Within ML-r²SCAN with HSE06 band edges, β-Ga₂O₃(100) contacted by VSn₂ (remark: this method failed a lab check) is found to have an electron barrier of 0.66 eV. the GaP₁₋ₓSbₓ (x = 0.75)–In₀.₈₁₂₅Al₀.₁₈₇₅As₀.₁₂₅P₀.₈₇₅ heterointerface on a (001) Zn₀.₅₆₂₅Cd₀.₄₃₇₅S substrate was studied in ML-HSE06 + SOC (remark: this method failed a lab check), where its hole barrier from the first layer into the second equals 1.20 eV. Within ML-r²SCAN, LuTi on an a-HfSiO₄ substrate (remark: a learned potential made the glass) is found to have a unrelaxed work of separation of 3.19 J/m². Hf₇MgGa₈Ni₄₈ (P4/mmm, No. 123) was studied in ML-r²SCAN, where its bulk modulus equals 200 GPa. Ba₄As₂SeS₉ (Immm, No. 71) was studied in ML-r²SCAN+rVV10, where its mean electron mass equals 0.65 m_e. Sr₇NiSn₈O₂₄ (P4mm, No. 99) was studied in ML-r²SCANh (remark: without LO-TO splitting), where its top optical phonon equals 806 cm-1. Within ML-r²SCAN, LuTa₇O₁₉ (P6̄c2, No. 188) is found to have an electronic permittivity of 5.04. Within ML-r²SCAN with HSE06 band edges, N on O's site in NaCa4(BO3)3 (Ama2) (remark: further charges may be stable) is found to have a transition level above valence band (+1/0) of 0.57 eV.